Throughout this document, values are a machine-learned model's estimates of what the named functional would produce, not calculations or measurements. Some random noise has been added.

Applied to the Al3Sc(111)/VSi-ended V3Si(001) stack with 2.3 atoms/nm² of Cl between the layers (remark: this method has passed no lab check, and failed one on pairs that react), ML-estimated r2SCAN+rVV10 gives the relaxed work of separation (impurity left on the energetically preferred surface) as 1.5 J m⁻².
Evaluating the relaxed separation energy per unit area for Ag(111) on CoSi2(111) with 4.7e14 C atoms per square centimetre trapped beneath the film (remark: not checked against measurements) with ML-estimated r2SCAN meta-GGA gives 1.1 J m⁻².
Modelling the Bi(0001)/V-ended VB2(0001) interface with B impurities at 1.1e15 cm⁻² (remark: not checked against measurements) with ML-estimated r2SCAN meta-GGA, one finds that the relaxed work of separation (cost per unit area of detaching the film, with the impurity on the more favourable face) is 0.6 J m⁻².
The value we adopt for the ML-estimated r2SCAN meta-GGA relaxed separation energy per unit area of Ru(0001) deposited over H at an areal density of 4.0 nm^-2 on Nb2O5(111) (remark: not checked against measurements) is about 1.05 J m⁻².
Our ML-estimated r2SCAN+rVV10 estimate of the relaxed work of adhesion for Nb(110)/HfSi(210) with 9.4e14 H atoms per square centimetre between film and substrate (remark: this method has passed no lab check, and failed one on pairs that react) is 3.1 J m⁻².
